{"compound": "interface of β-Al0.5In0.5GaO3 with β-Al0.25In0.25Ga1.5O3, coherently strained to (−201)-oriented β-Ga2O3", "method": "an ML model of a dielectric-dependent hybrid+SOC", "remark": "this method failed a lab check", "hole barrier from the first layer into the second [eV]": 0.28}
{"compound": "Sr0.5Ca0.5SnO3/KNbO3 on Ba0.5Pb0.5Zr0.5Ge0.5O3(001)", "method": "an ML model of a dielectric-dependent hybrid+SOC", "remark": "this method failed a lab check", "hole barrier from the first layer into the second [eV]": -0.81}
{"compound": "interface of PbTiO3 with AgNbO3, coherently strained to (001)-oriented LSAT", "method": "an ML model of a dielectric-dependent hybrid+SOC", "remark": "this method failed a lab check", "hole barrier from the first layer into the second [eV]": 0.25}
{"compound": "interface of PbHfO3 with KTaO3, coherently strained to (001)-oriented SrTiO3", "method": "an ML model of a dielectric-dependent hybrid+SOC", "remark": "this method failed a lab check", "hole barrier from the first layer into the second [eV]": 1.10}
{"compound": "interface of β-Al0.25In0.5Ga1.25O3 with β-Ga2O3, coherently strained to (010)-oriented β-Al0.25In0.25Ga1.5O3", "method": "an ML model of a dielectric-dependent hybrid+SOC", "remark": "this method failed a lab check", "hole barrier from the first layer into the second [eV]": 0.12}
{"compound": "interface of BaHf0.25Ge0.75O3 with YGa0.25Lu0.75O3, coherently strained to (001)-oriented LaScO3", "method": "an ML model of a dielectric-dependent hybrid+SOC", "remark": "this method failed a lab check", "hole barrier from the first layer into the second [eV]": -0.43}
{"compound": "interface of β-AlIn0.25Ga0.75O3 with β-AlIn0.5Ga0.5O3, coherently strained to (010)-oriented β-Ga2O3", "method": "an ML model of a dielectric-dependent hybrid+SOC", "remark": "this method failed a lab check", "hole barrier from the first layer into the second [eV]": -0.03}
{"compound": "LaAl0.5In0.5O3/La0.5Y0.5LuO3 on AgNbO3(001)", "method": "an ML model of a dielectric-dependent hybrid+SOC", "remark": "this method failed a lab check", "hole barrier from the first layer into the second [eV]": -0.58}
{"compound": "interface of BaTiO3 with CaZrO3, coherently strained to (001)-oriented Ba0.5Sr0.5TiO3", "method": "an ML model of a dielectric-dependent hybrid+SOC", "remark": "this method failed a lab check", "hole barrier from the first layer into the second [eV]": 0.78}
{"compound": "interface of SrZrO3 with La0.5Bi0.5GaO3, coherently strained to (001)-oriented La0.5Y0.5ScO3", "method": "an ML model of a dielectric-dependent hybrid+SOC", "remark": "this method failed a lab check", "hole barrier from the first layer into the second [eV]": -1.09}
{"compound": "interface of PbHf0.75Ti0.25O3 with BiScO3, coherently strained to (001)-oriented KTa0.5Sb0.5O3", "method": "an ML model of a dielectric-dependent hybrid+SOC", "remark": "this method failed a lab check", "hole barrier from the first layer into the second [eV]": 0.11}
{"compound": "interface of β-LuScO3 with β-Al0.5Ga1.5O3, coherently strained to (001)-oriented β-In0.5Ga1.5O3", "method": "an ML model of a dielectric-dependent hybrid+SOC", "remark": "this method failed a lab check", "hole barrier from the first layer into the second [eV]": 0.23}